Surrogate-model predictions

crystal & space group & system & theory & remark & result \\
\hline
zinc-blende Si0.5Ge0.5 & - & Se-on-Ge substitution next to a Sn-on-Ge substitution, chemically ordered alloy & ML-estimated DFT-HSE06 & shallow levels aren't counted & transition level below conduction band (+2/+1) 0.41 eV \\
rutile (O2Ti) & - & Ge-on-Ti substitution next to a Ta-on-Ti substitution & ML-DFT-HSE06 & shallow levels aren't counted & transition level below conduction band (+1/0) 0.18 eV \\
monoclinic HfO2 & P21/c & Y on Hf's site next to interstitial Li & estimated DFT-HSE06 & shallow levels aren't counted & transition level below conduction band (0/-1) 0.11 eV \\
AlN & - & C-on-Al substitution next to a La-on-Al substitution & ML-estimated DFT-HSE06 & shallow levels aren't counted & transition level below conduction band (+2/+1) 5.06 eV \\
cuprite (Cu2O) & - & Ca-on-Cu substitution next to a N-on-O substitution & estimated DFT-HSE06 & shallow levels aren't counted & transition level below conduction band (+1/0) 1.87 eV \\
baddeleyite (O2Zr) & - & vacancy on the Zr sublattice next to a C interstitial defect & ML-predicted DFT-HSE06 & shallow levels aren't counted & transition level below conduction band (-2/-3) 1.09 eV \\
β-Ga2O3 & - & Cl-on-O substitution next to a Se-on-O substitution & estimated DFT-HSE06 & shallow levels aren't counted & transition level below conduction band (+5/+3) 3.71 eV \\
4H-CSi & - & Be-on-C substitution next to a F-on-Si substitution & ML-predicted DFT-HSE06 & shallow levels aren't counted & transition level below conduction band (0/-1) 1.5 eV \\